Predictions of a model fitted to DFT for real and hypothetical materials:

We ran ML-r2SCAN+rVV10 on the interface between Sb(0001) and NiSi(111) (remark: this method failed a lab check) and found that its work of interfacial separation per unit area is 1.10 J/m2.
We ran ML-DFT-r2SCAN on amorphous Sb21Ge3Se76 (remark: a learned potential made the glass) and found that its static relative permittivity εr is 17.6.